Machine-learning estimates, not calculations

trigonal Ti2O(01-11) on a tetragonal NbP(101) substrate / estimated r2SCAN+rVV10 / work of separation: 3.09 J/m²
hexagonal NbB2(0001) on a cubic TiIr3(100) substrate / estimated r2SCAN+rVV10 / work of separation: 6.79 J/m²
hexagonal Pt2Si3(0001) on a tetragonal MoSi2(110) substrate / estimated r2SCAN+rVV10 / work of separation: 3.16 J/m²
rhombohedral CuGaO2(01-12) on a cubic InP(110) substrate / estimated r2SCAN+rVV10 / work of separation: 0.64 J/m²